Estimates, from a fitted model

ML-estimated Debye temperature [kelvin]:
TaCu2 is 330
V4PtBr17 is 120
Fe4Cu5Rh6S18 is 300
InTiOs2 is 320
CrNaSn3 is 210
ZrNbCo is 290
N0.935Ti0.2Zr0.8 is 610
PrGe2Mo2C is 350
W2AgSe is 190
Nb0.9Mo0.1Ni2 is 410
Mg2Ge0.4Sn0.6 is 390
Li0.88Nb3O0.14N3.86 is 560
YSn2Cu2 is 270
VTa2Al is 290
EuI3 is 120
SrGa2Pd2 is 220
In2S is 190
CrNbAlC is 590
Hf0.88Ta0.12 is 190
Li0.88Nb3O0.26N3.74 is 520
K8SiS6 is 230
Pt0.1Au0.9 is 170
AgSn0.08Sb0.92Se2 is 170
Eu2Pd9Si is 250
Ce5NiSn3 is 190
Sr3Mn2Ir4O14 is 350
Nb0.3V0.7B2 is 980
Bi2Se is 160
BaPrCuTe3 is 180
BRh4P12 is 520
La0.4Ho0.6 is 160
Pb0.7Sn0.54Se0.46Te0.3 is 160